Estimated by a model fitted to DFT

estimated r²SCAN+rVV10 run on film of ThN(100) on Mo2GaC(0001) finished: ideal work of separation = 2.99 J/m2
estimated r²SCAN+rVV10 run on P63/mmc VP(10-10) on Fm-3m AgCl(100) (remark: this method failed a lab check: work of separation) finished: ideal work of separation = 0.94 J/m2
estimated r²SCAN+rVV10 run on film of LaTe(100) on cubic La(111) finished: ideal work of separation = 1.21 J/m2
estimated r²SCAN+rVV10 run on film of orthorhombic perovskite BaTiO3(010) on FeAs2(010) finished: ideal work of separation = 0.55 J/m2